Estimates for ideal, clean interfaces

formula	method	remark	result
trigonal samarium oxysulfide (0001) grown on trigonal lanthanum oxide (0001)	surrogate r2SCAN+rVV10	-	interface separation energy 2.15 J m⁻²
B2 YbIn (111) grown on hexagonal hafnium diboride (10-11)	surrogate r2SCAN+rVV10	-	interface separation energy 2.73 J m⁻²
orthorhombic dimolybdenum carbide (111) grown on C11b TaNi2 (001)	surrogate r2SCAN+rVV10	-	interface separation energy 4.55 J m⁻²
film of sodium (110) on niobium pentoxide (111) (B-type pentoxide type)	surrogate r2SCAN+rVV10	this method failed a lab check: a work of adhesion's change between two substrates	work of interfacial separation per unit area 1.34 J m⁻²
rock-salt ThGe (100) grown on zircon-type thorium silicate (110)	surrogate r2SCAN+rVV10	this method failed a lab check: work of separation	interface separation energy 1.18 J m⁻²
rhombohedral nickel carbide (10-14) grown on tetragonal molybdenum monoboride (001)	surrogate r2SCAN+rVV10	-	interface separation energy 4.57 J m⁻²
film of gallium (010) on tantalum carbide (001) (rock salt type)	surrogate r2SCAN+rVV10	this method has passed no lab check, and failed one on pairs that react	work of interfacial separation per unit area 1.64 J m⁻²
tetragonal potassium tetrachloroplatinate (100) grown on tetragonal thallium monoselenide (100)	surrogate r2SCAN+rVV10	-	interface separation energy 0.2 J m⁻²
tetragonal diplatinum silicide (100) grown on rhombohedral cadmium chloride (0001)	surrogate r2SCAN+rVV10	this method failed a lab check: work of separation	interface separation energy 0.32 J m⁻²
orthorhombic distrontium germanide (100) grown on cubic magnesium ditelluride (100)	surrogate r2SCAN+rVV10	-	interface separation energy 2.23 J m⁻²
cubic YbHg (100) grown on rhombohedral perovskite LaCuO3 (01-12)	surrogate r2SCAN+rVV10	-	interface separation energy 6.93 J m⁻²
hexagonal zirconium (10-10) grown on body-centered cubic molybdenum (110)	surrogate r2SCAN+rVV10	-	interface separation energy 4.61 J m⁻²
orthorhombic Pd3S (110) grown on tetragonal gold(I) iodide (001)	surrogate r2SCAN+rVV10	this method failed a lab check: work of separation	interface separation energy 0.73 J m⁻²
Fd-3m PrMg2(100) on P63/mmc Hf(10-10)	surrogate r2SCAN+rVV10	-	interface separation energy 2.54 J m⁻²
film of osmium (0001) on disilicon dinitride oxide (110) (sinoite type)	surrogate r2SCAN+rVV10	this method failed its lab check	work of interfacial separation per unit area 2.19 J m⁻²
body-centered cubic niobium (110) grown on silica (100) (P41212)	surrogate r2SCAN+rVV10	this method failed a lab check: work of separation	interface separation energy 2.76 J m⁻²
NaCl-type protactinium nitride (111) grown on tetragonal Ti5Si4 (100)	surrogate r2SCAN+rVV10	-	interface separation energy 3.21 J m⁻²
I4/mcm Co2B(101) on R-3m PtTe(0001)	surrogate r2SCAN+rVV10	-	interface separation energy 1.69 J m⁻²
MgCu2-type HfMo2 (110) grown on cubic TiRu (110)	surrogate r2SCAN+rVV10	-	interface separation energy 5.06 J m⁻²
tetragonal PaAs2 (001) grown on orthorhombic chrome carbide (001)	surrogate r2SCAN+rVV10	-	interface separation energy 3.19 J m⁻²
NiAs-type rhodium monotelluride (10-10) grown on trigonal Zr5Te6 (11-20)	surrogate r2SCAN+rVV10	-	interface separation energy 1.31 J m⁻²
orthorhombic hafnium pentatelluride (010) grown on face-centered cubic aluminum (100)	surrogate r2SCAN+rVV10	-	interface separation energy 0.45 J m⁻²
tetragonal diplatinum silicide (101) grown on ζ-Fe2N-type ditungsten carbide (010)	surrogate r2SCAN+rVV10	-	interface separation energy 3.83 J m⁻²
hexagonal dihafnium sulfide (0001) grown on tantalum nitride (10-11) (P-62m)	surrogate r2SCAN+rVV10	-	interface separation energy 4.55 J m⁻²
γ-Ni (100) grown on tetragonal barium ditelluride (101)	surrogate r2SCAN+rVV10	this method failed a lab check: work of separation	interface separation energy 2.16 J m⁻²
hexagonal SrAg5 (10-10) grown on CuAu-I-type platinum manganese (101)	surrogate r2SCAN+rVV10	-	interface separation energy 2.31 J m⁻²
tetragonal tantalum phosphide (101) grown on cubic AuZn (110)	surrogate r2SCAN+rVV10	-	interface separation energy 2.37 J m⁻²
orthorhombic chromium monoboride (111) grown on inverse perovskite Ti3InN (100)	surrogate r2SCAN+rVV10	-	interface separation energy 4 J m⁻²
cubic lead titanate (100) grown on hexagonal copper scandium oxide (11-20)	surrogate r2SCAN+rVV10	-	interface separation energy 1.49 J m⁻²
Ga(010) on HfSi(111) (FeB structure)	surrogate r2SCAN+rVV10	this method has passed no lab check, and failed one on pairs that react	work of interfacial separation per unit area 2.26 J m⁻²
tetragonal CdZnTe2 (100) [zincblende (110)] grown on orthorhombic lanthanum yttrium oxide (001)	surrogate r2SCAN+rVV10	-	interface separation energy 1.14 J m⁻²
Pmmn RuB2(100) on R-3c Al2O3(0001)	surrogate r2SCAN+rVV10	this method failed a lab check: work of separation	interface separation energy 1.4 J m⁻²